Estimates for ideal, clean interfaces

According to ML-r2SCAN+rVV10, tetragonal TiAlN₂(001) [rock salt (100)]/cubic Li(100) has a work of separation of 1.36 J/m².

According to ML-r2SCAN+rVV10, P-3m1 PtTe2(0001) on C2/m NbAs2(20-1) has a work of separation of 0.72 J/m².

At the ML-r2SCAN+rVV10 level, tetragonal Sn(110)/hexagonal Ni₃N(112̄1) shows a work of separation of 2.73 J/m².

At the ML-r2SCAN+rVV10 level, tetragonal TaP(101)/tetragonal Ti₅Si₄(100) shows a work of separation of 3.82 J/m².

According to ML-r2SCAN+rVV10, cubic PbTiO₃(110)/orthorhombic CaSnO₃(010) has a work of separation of 1.69 J/m².

According to ML-r2SCAN+rVV10, P-62m Pd2Si(11-21) on P21/m MoTe2(001) has a work of separation of 0.88 J/m².

According to ML-r2SCAN+rVV10, cubic LuPd(110)/monoclinic MoTe₂(001) has a work of separation of 1.46 J/m².

At the ML-r2SCAN+rVV10 level, cubic Sc₃InN(100)/hexagonal ThIr₅(0001) shows a work of separation of 4.67 J/m².

At the ML-r2SCAN+rVV10 level, hexagonal V₂AlC(0001)/rhombohedral Sb(0001) shows a work of separation of 2.06 J/m².

According to ML-r2SCAN+rVV10, orthorhombic W₂C(010)/orthorhombic CuSe₂(010) has a work of separation of 2.71 J/m².

At the ML-r2SCAN+rVV10 level, hexagonal Nb₂GaC(0001)/tetragonal NbTe₄(111) shows a work of separation of 2.96 J/m².

According to ML-r2SCAN+rVV10, F-43m InAs(110) on R-3m RbErO2(10-14) has a work of separation of 0.5 J/m².

According to ML-r2SCAN+rVV10, Cmcm CaAg(010) on I4/mmm Sr3Ti2O7(001) (remark: this method failed a lab check: work of separation) has a work of separation of 1.11 J/m².

At the ML-r2SCAN+rVV10 level, the Sn(100)/rutile-type MgF₂(101) interface (remark: this method failed a lab check: a work of adhesion's change between two substrates) shows a work of separation of 0.3 J/m².

According to ML-r2SCAN+rVV10, cubic Ag(100)/hexagonal NbB₂(112̄0) has a work of separation of 2.44 J/m².

At the ML-r2SCAN+rVV10 level, the Pt₃Sn(111)/MgB-terminated aluminium diboride-type MgB₂(101̄4) interface (remark: this method has passed no lab check, and failed one on pairs that react) shows a work of separation of 2.94 J/m².